Q: What does ML-r2SCAN+U give for Pd2TiO6 in P42/mnm (remark: without LO-TO splitting)?
A: The highest Γ-point phonon frequency is 754 cm-1.